Surrogate-model predictions for materials that may not exist (not simulated directly):

1. CaSnF6 (space group R-3), (14-50) surface: ML-r2SCAN+rVV10 surface energy per unit area 0.5 J m⁻²
2. SrNb2O6 (space group Pnma): ML-r2SCANh estimated E_gap 4.4 eV
3. BeAl3SiN5 (space group P2_1): ML-DFT (r2SCAN) electronic dielectric permittivity εel (r2SCAN meta-GGA) 4.2
4. Cu3Se2S (space group Cmcm), Se_Cu + Cu_Se antisite pair, charge: 0: ML-DFT (r2SCAN) ΔE for site exchange of a nearby atom pair 1.9 eV